Neural-network predictions for real and hypothetical materials:

With ML-DFT (r2SCAN), we obtain for As₄Ca₂MoZn [Pmn2₁] a mean polar LO phonon energy of 24 meV.
With ML-DFT (r2SCAN), we obtain for Ca₃CdO₄ [R3̄m] a mean polar LO phonon energy of 64 meV.
With ML-DFT (r2SCAN), we obtain for KNbSe2 [P63/mmc] a mean polar LO phonon energy of 22 meV.
Calculations on B₆Ba₂BeO₁₂ [R3̄] with ML-DFT (r2SCAN) yield a mean polar LO phonon energy of 56 meV.
With ML-r²SCAN+rVV10 and r²SCAN, we obtain for Ga₂GeSe₄ [P4/nnc] a mean polar LO phonon energy of 20 meV.
Calculations on KBe(SO4)F [P-1] with ML-DFT (r2SCAN) yield a mean polar LO phonon energy of 51 meV.
Calculations on In₄LaS₉Sc [I4̄2m] with ML-r²SCAN+rVV10 and r²SCAN yield a mean polar LO phonon energy of 32 meV.
With ML-r²SCAN+rVV10 and r²SCAN, we obtain for CaS₂Sn [Pmn2₁] a mean polar LO phonon energy of 29 meV.
With ML-DFT (r2SCAN), we obtain for C10H11NO3S [P1] a mean polar LO phonon energy of 45 meV.
Calculations on SSe₂Tl₂ [Imm2] with ML-r²SCAN+rVV10 and r²SCAN yield a mean polar LO phonon energy of 14 meV.
With ML-DFT (r2SCAN), we obtain for Y2In5N7 [P4/mmm] a mean polar LO phonon energy of 60 meV.
With ML-DFT (r2SCAN), we obtain for Al₄GaSb₅ [Imm2] a mean polar LO phonon energy of 37 meV.
With ML-DFT (r2SCAN), we obtain for matlockite-type ClOSm a mean polar LO phonon energy of 43 meV.
With ML-DFT (r2SCAN), we obtain for CaGa₂O₄ [Fd3̄m] a mean polar LO phonon energy of 73 meV.
With ML-DFT (r2SCAN), we obtain for N₃Si₂Y [R3] a mean polar LO phonon energy of 65 meV.
With ML-DFT (r2SCAN), we obtain for Zr2Ni2InSb [I-42d] a mean polar LO phonon energy of 31 meV.
Calculations on NbO₈PY₂ [I4̄m2] with ML-DFT (r2SCAN) yield a mean polar LO phonon energy of 69 meV.
With ML-DFT (r2SCAN), we obtain for As₂O₇Zn₂ [Fd3̄m] a mean polar LO phonon energy of 63 meV.
Calculations on GaC4O2H4Cl3 [C2/c] with ML-r²SCAN+rVV10 and r²SCAN yield a mean polar LO phonon energy of 37 meV.
Calculations on HfLa₂MgO₆ [P2₁/c] with ML-DFT (r2SCAN) yield a mean polar LO phonon energy of 66 meV.
With ML-DFT (r2SCAN), we obtain for Ag₅O₄SeV [P4/nmm] a mean polar LO phonon energy of 25 meV.
Calculations on Zn4TiGe2SiN8 [R3m] with ML-DFT (r2SCAN) yield a mean polar LO phonon energy of 83 meV.
With ML-DFT (r2SCAN), we obtain for MoO₃ [P2₁2₁2₁] a mean polar LO phonon energy of 77 meV.
Calculations on B₈Ba₄O₂₄Pb₂Ti₃ [C2/m] with ML-DFT (r2SCAN) yield a mean polar LO phonon energy of 52 meV.
Calculations on BrC₂MgNa₃O₆ [Fd3̄] with ML-DFT (r2SCAN) yield a mean polar LO phonon energy of 47 meV.
With ML-r²SCAN+rVV10 and r²SCAN, we obtain for CaPm₂Se₉Tl₆Zn₂ [Pc] a mean polar LO phonon energy of 17 meV.
Calculations on Ag₂S₂SeZr [C2/m] with ML-DFT (r2SCAN) yield a mean polar LO phonon energy of 26 meV.
Calculations on Zn2HfGeO6 [P-1] with ML-DFT (r2SCAN) yield a mean polar LO phonon energy of 65 meV.
With ML-r²SCAN+rVV10 and r²SCAN, we obtain for PbSe2 [C2/c] a mean polar LO phonon energy of 15 meV.
Calculations on F₇InZr [P2₁] with ML-DFT (r2SCAN) yield a mean polar LO phonon energy of 51 meV.
Calculations on Br₅Cs₂Na₃ [P6₃/mmc] with ML-DFT (r2SCAN) yield a mean polar LO phonon energy of 17 meV.
With ML-DFT (r2SCAN), we obtain for AlAsBiS₃ [P2₁2₁2₁] a mean polar LO phonon energy of 26 meV.